Estimates for ideal, clean interfaces

## V3B4(110)/BeO(10-10) junction
ML-estimated r2SCAN+rVV10 results
remark: this method failed a lab check: work of separation
work per unit area to separate the interface into two free surfaces: 1.24 J/m2

## Ag(111)/ZrSiS(001) junction
ML-estimated r2SCAN+rVV10 results
work per unit area to separate the interface into two free surfaces: 0.93 J/m2

## Ni2Si(001)/BaBr2(100) junction
ML-estimated r2SCAN+rVV10 results
remark: this method failed a lab check: work of separation
work per unit area to separate the interface into two free surfaces: 0.69 J/m2

## I4/mmm SrGa4(112) on Pm-3m TbHg(111)
ML-estimated r2SCAN+rVV10 results
work per unit area to separate the interface into two free surfaces: 1.97 J/m2

## BaSnF6(11-20)/Ba3W2O9(11-20) junction
ML-estimated r2SCAN+rVV10 results
work per unit area to separate the interface into two free surfaces: 0.36 J/m2

## TiAl(001)/SnF3(100) junction
ML-estimated r2SCAN+rVV10 results
remark: this method failed a lab check: work of separation
work per unit area to separate the interface into two free surfaces: 3.26 J/m2

## Ti4O5(001)/Zr(0001) junction
ML-estimated r2SCAN+rVV10 results
work per unit area to separate the interface into two free surfaces: 3.28 J/m2

## Co2MnSi(211)/Fe3C(110) junction
ML-estimated r2SCAN+rVV10 results
work per unit area to separate the interface into two free surfaces: 4.07 J/m2